formula; theory; remark; n-type Schottky barrier [eV]
BiOCl monolayer supported on Au(110); ML-r2SCAN+rVV10 with HSE06 band edges; this method failed a lab check; -0.1
arsenene monolayer supported on Fe(110); ML-r2SCAN+rVV10 with HSE06 band edges; this method failed a lab check; 0.8
ZrSe3 monolayer supported on As(01-12); ML-r2SCAN+rVV10 with HSE06 band edges; this method failed a lab check; 0.4
α-In2Se3 monolayer (tetrahedral In down) supported on CoSi2(111); ML-r2SCAN+rVV10 with HSE06 band edges; this method failed a lab check; 0.8